Machine-learning estimates, not calculations

## lithium(110) [Im-3m] on a zirconium trisulfide (001) [P2_1/m] substrate
ML-estimated r2SCAN+rVV10 results
remark: this method failed a lab check: work of separation
work of interfacial separation: 1.97 J m⁻²

## Ba2Nb5O9(001) [P4/mmm] on an Y3Ge4(001) [Cmcm] substrate
ML-estimated r2SCAN+rVV10 results
work of interfacial separation: 1.48 J m⁻²

## CaTi2O4(001) [Cmcm] on a nickel antimonide (10-11) [P6_3/mmc] substrate
ML-estimated r2SCAN+rVV10 results
work of interfacial separation: 1.82 J m⁻²

## Fd-3m ZrW2(100) on P6/mmm NbB2(11-20)
ML-estimated r2SCAN+rVV10 results
work of interfacial separation: 5.28 J m⁻²

## pentaniobium trisilicide (101) [I4/mcm] on a barium magnesium tungstate (111) [Fm-3m] substrate
ML-estimated r2SCAN+rVV10 results
remark: this method failed a lab check: work of separation
work of interfacial separation: 2.17 J m⁻²

## germanium dioxide (10-10) [P3_121] on a RbLuO2(0001) [R-3m] substrate
ML-estimated r2SCAN+rVV10 results
work of interfacial separation: 0.99 J m⁻²

## yttrium disilicide (10-11) [P6/mmm] on a barium oxide (100) [Fm-3m] substrate
ML-estimated r2SCAN+rVV10 results
remark: this method failed a lab check: work of separation
work of interfacial separation: 0.9 J m⁻²

## indium(001) [I4/mmm] on a LaNi2(100) [Fd-3m] substrate
ML-estimated r2SCAN+rVV10 results
work of interfacial separation: 2.34 J m⁻²

## niobium carbide (100) [Fm-3m] on a Cu6Sn5(110) [C2/c] substrate
ML-estimated r2SCAN+rVV10 results
work of interfacial separation: 1.59 J m⁻²

## thorium diselenide (101) [Pnma] on a cuprous oxide (110) [Pn-3m] substrate
ML-estimated r2SCAN+rVV10 results
work of interfacial separation: 0.87 J m⁻²

## Ti8C5(01-12) [R-3m] on a chrome carbide (001) [Pnma] substrate
ML-estimated r2SCAN+rVV10 results
work of interfacial separation: 3.99 J m⁻²

## YCu5(0001) [P6/mmm] on a lutetium(10-10) [P6_3/mmc] substrate
ML-estimated r2SCAN+rVV10 results
work of interfacial separation: 3.17 J m⁻²